# Neural-network predictions for materials that may not exist

ML-r2SCAN+rVV10 run on Ni(111)/B-ended W₂B(001) (remark: this method failed a lab check) finished: work of separation = 4.7 J/m²
ML-DFT (r2SCAN) run on YPd₃–diamond(100) interface finished: interface energy = 4.3 J/m²
ML-r2SCAN with HSE06 band edges run on Li₂CN₂ (space group I4/mmm), substitutional Tc on the Li site (Tc_Li) (remark: further charges may be stable) finished: transition level above valence band (+1/0) = 2.8 eV
ML-HSE06 + SOC run on AlₓGa₁₋ₓSb (x = 0.875)/In₀.₅₆₂₅Al₀.₃₁₂₅Ga₀.₁₂₅As₀.₈₇₅Sb₀.₁₂₅ interface on GaSb(001) (remark: this method failed a lab check) finished: hole barrier from the first layer into the second = 0.2 eV